ML-r²SCAN with HSE06 band edges predicts that H in an interstitial position in gallium titanium oxide Ga$_4$TiO$_8$ (No. 12) (remark: further charges may be stable) has a (+/0) CTL above the VBM of 3.55 eV.
ML-DFT (r2SCAN) gives AgSi$_3$Ru$_{12}$ (No. 123) an ω$_p$ of 4.74 eV.
ML-DFT (r2SCAN) predicts that amorphous 44.9Al$_2$O$_3$·29SiO$_2$·26.1SrO (remark: a learned potential made the glass) has a formation energy per atom of -3.15 eV per atom.
ML-r²SCAN+rVV10 predicts that the barium indium telluride BaIn$_2$Te$_4$ (No. 125) (remark: without LO-TO splitting) has a highest-frequency Γ mode without LO–TO splitting of 194 cm⁻¹.
ML-r²SCAN+rVV10 gives Bi(0001) on ZnTiO3(0001) (ilmenite structure) (remark: this method failed a lab check) a work of separation (WoS) of 0.48 J/m².
ML-DFT (r2SCAN) predicts that an ordered OsTe$_{1.5}$Se$_{0.5}$(001) slab (No. 4) has a specific surface energy of 1.09 J/m².
ML-r²SCAN+rVV10 predicts that amorphous Te19Al10Se71 (remark: a learned potential made the glass) has a density of 4.52 g cm⁻³.
ML-DFT (r2SCAN) predicts that HfAlPd6 (P63/mmc) has an E$_f$ of -0.75 eV per atom.
ML-r²SCAN+rVV10 with HSE06 band edges predicts that cubic CdS(110) on a chalcopyrite CuInTe$_2$(110) substrate, lattice match 2 has a valence band offset of CdS with respect to CuInTe$_2$ of -1.47 eV.
ML-hybrid DFT (HSE06) predicts that Eu on Ga's site in Ga2AlN3 (Imm2) (remark: further charges may be stable) has a (0/-) CTL above the VBM of 2.92 eV.
ML-G0W0 with spin-orbit coupling gives SnGe7Te4S4 (R3m) a predicted energy gap of 0.63 eV.
ML-DFT (r2SCAN) gives Ba2NaLiAl2H12 (P21/c) a m$_h$* of 1.59 mₑ.
ML-r²SCAN+rVV10 predicts that a-Ge$_{11}$Te$_{47}$S$_{42}$ (remark: a learned potential made the glass) has a density of 4.30 g cm⁻³.
ML-DFT (PBEsol) gives RbNaMg2Si4O10F2 (C2/m) an electronic contribution to the dielectric constant of 2.50.
ML-DFT (r2SCAN) gives PtRuPd$_2$Ag$_2$Ti (No. 194) a compression modulus of 176 GPa.
ML-r²SCAN with HSE06's shift gives a-In$_{48}$Sb$_{15}$Se$_{10}$S$_{27}$ (remark: a learned potential made the glass; this method failed a lab check) a predicted Tauc band gap of 0.46 eV.
ML-DFT (r2SCAN) predicts that a dilute Si solute in Ti (P63/mmc) has a heat of solution ΔH$_{sol}$ from the pure element of -1.37 eV.
ML-r²SCAN+rVV10 predicts that a NiAlScSeS$_4$(100) slab (No. 21) (from the bulk band edges) has an E$_{vac}$ − E$_{VBM}$ of 5.82 eV.
ML-r²SCAN+rVV10 gives amorphous 72HfO$_2$·28TeO$_2$ (remark: a learned potential made the glass) a formation energy per atom of -2.97 eV per atom.
ML-r²SCAN+rVV10 gives a La$_2$Ac$_2$KCs$_3$S$_8$(100) slab (No. 10) an E$_{vac}$ − E$_{VBM}$ of 3.66 eV.
ML-hybrid DFT (HSE06) predicts that CaYAsSe (R3m) has an electronic contribution to the dielectric constant of 7.64.
ML-hybrid DFT (HSE06) predicts that AgAl(SeO4)2 (C2/m) has a predicted energy gap of 3.76 eV.
ML-PBEsol + spin-orbit coupling gives AlB$_2$Au (No. 166) an electron-phonon resistivity at 300 K of 10.7 micro-ohm cm.
ML-r²SCAN+rVV10 gives amorphous 90Ta$_2$O$_5$·10Bi$_2$O$_3$ (remark: a learned potential made the glass) a density of 7.68 g cm⁻³.
ML-r²SCAN+rVV10 gives a-Mg$_5$Se$_{54}$S$_{41}$ (remark: a learned potential made the glass) a Young's modulus (Y) of 11.7 GPa.
ML-DFT (r2SCAN) predicts that DyLi$_9$BO$_7$ (No. 1) (remark: 4f levels left out) has a predicted energy gap of 0.56 eV.
ML-DFT (r2SCAN) gives an AgNi$_2$Ga$_3$HfBa(100) slab (No. 63) a work function φ of 3.42 eV.
ML-r²SCAN+rVV10 gives a Sc$_3$As$_2$S(010) slab (No. 71) a specific surface energy of 0.86 J/m².
an ML model of a dielectric-dependent hybrid + spin-orbit coupling gives the KNbO$_3$/CaZr$_x$Ti$_{1-x}$O$_3$ (x = 0.75) interface, coherently strained to (001)-oriented SrTiO$_3$ (remark: this method failed a lab check) a conduction band offset of CaZr$_{0.75}$Ti$_{0.25}$O$_3$ with respect to KNbO$_3$ of 1.84 eV.
ML-hybrid DFT (HSE06) predicts that interstitial H in WS2 (P63/mmc) (remark: further charges may be stable) has a (0/-) CTL above the VBM of 1.36 eV.
ML-DFT (r2SCAN) gives ScMnSnS4 (R-3m) a shear modulus of 23.8 GPa.
ML-r²SCAN+rVV10 with HSE06 band edges predicts that cubic ZnTe(100) on an orthorhombic Sr$_3$P$_4$(100) substrate has a valence band offset of ZnTe with respect to Sr$_3$P$_4$ of 0.18 eV.